Estimated by a model fitted to DFT

surrogate r2SCAN run on ZnO (P63mc), H migration by the interstitial mechanism, wurtzite, charge -1 finished: kinetic barrier to long-range diffusion = 1.02 eV
ML-predicted HSE06 run on 4H-SiC, first-neighbour pair formed by a single F atom replacing C and a single S atom replacing Si finished: binding energy (Fermi level at the conduction band's bottom) = 2.99 eV
ML-estimated HSE06 run on monoclinic HfO2, nearest-neighbor pair of interstitial manganese and substitutional tungsten on the hafnium sublattice (remark: shallow levels aren't counted) finished: +6/+5 level relative to the VBM = 1.03 eV
ML-HSE06 run on C-type Sc2O3, H interstitial as a nearest neighbour of Mn occupying one Sc site finished: complex binding energy for total charge -2 = -0.07 eV
surrogate HSE06 run on C (Fd-3m), B at a C site paired with a Be interstitial (remark: shallow levels aren't counted) finished: E(0/-1) − E_VBM = 4.83 eV
ML-HSE06 run on monoclinic ZrO2, F on the O sublattice in the first coordination shell of a single Ba atom replacing Zr finished: binding energy, neutral complex from neutral partners = 4.1 eV
surrogate HSE06 run on A-La2O3, complex of substitutional Na on the La sublattice and a Cl interstitial (remark: shallow levels aren't counted) finished: +1/-1 level relative to the VBM = 1.17 eV
ML-estimated HSE06 run on In0.5Ga0.5As, with In and Ga in alternate (001) planes (the real alloy is mostly random), B_Ga-S_As complex finished: neutral-state association energy = -0.25 eV
ML-estimated HSE06 run on alpha-quartz SiO2, Al_Si-Se_O pair finished: binding energy for E_F pinned at the conduction band's bottom = 0.15 eV
ML-estimated HSE06 run on fluorite CaF2, Y on the Ca site next to a H interstitial finished: pair binding energy (Y_Ca(-1) + H_i(-1) → Y_Ca–H_i(-2)) = -0.22 eV
ML-HSE06 run on rutile SnO2 (P42/mnm), Nb on Sn's site next to interstitial vanadium (V, which isn't a vacancy) finished: binding energy Eb (> 0 is attractive) for neutral defects = 0.41 eV
estimated HSE06 run on zircon-type HfSiO4, Be on Hf's site next to La on Hf's site (remark: shallow levels aren't counted) finished: thermodynamic -1/-2 level above the valence band = 1.83 eV